Surrogate-model predictions

According to ML-r2SCAN, W migration by the interstitial mechanism in ZrO2 in P21/c (monoclinic, charge +1) has an activation energy for migration of 2.87 eV.
According to ML-r2SCAN, Mn on interstitial sites carrying total charge 0 in HfO2 in P21/c (monoclinic) has a diffusion barrier of 2.66 eV.
According to ML-predicted HSE06, a nearest-neighbor pair of Be at an In site and Be replacing an In atom in bixbyite In2O3 in Ia-3 has a binding energy associated with Be_In(0) + Be_In(0) → Be_In–Be_In(0) of 0.96 eV.
According to ML-estimated r2SCAN, Ge migration by the interstitial mechanism in SnO2 in P42/mnm (rutile, charge +4) has a migration barrier of 0.59 eV.
At the ML-estimated HSE06 level, the C vacancy in the first coordination shell of one P atom in place of a host C atom in 4H-SiC (remark: shallow levels aren't counted) shows a transition level above valence band (+3/+1) of 1.09 eV.
According to surrogate HSE06, a complex of an interstitial Cl atom and an empty C lattice site at nearest-neighbour separation in diamond (C) has a pair binding energy (v_C(0) + Cl_i(+1) → v_C–Cl_i(+1)) of 6.38 eV.
According to ML-estimated HSE06, the Ag_Al-Ba_Al pair in α-Al2O3 in R-3c has a binding energy evaluated at mid-gap of -0.41 eV.
According to ML-predicted HSE06, the Si_Ga-Ta_Ga complex in β-Ga2O3 has a binding energy (positive if they attract) (Fermi level at the conduction band's bottom) of 0.02 eV.
According to ML-estimated HSE06, I substituting for N directly beside one S atom in place of a host N atom in cubic BN has an energy lowering upon pairing, I_N(+2) + S_N(+1) → I_N–S_N(+3) of -1.49 eV.
At the ML-estimated HSE06 level, the S_Ge-Mn_i pair in germanium shows a binding energy, neutral complex from neutral partners of 1.31 eV.
At the estimated HSE06 level, Be occupying one Zr site and Al on the Hf sublattice on neighbouring sites in HfZrO4 in Pc (an ordered alloy) shows a complex binding energy, Al_Hf(0) + Be_Zr(0) → Al_Hf–Be_Zr(0) of 1.29 eV.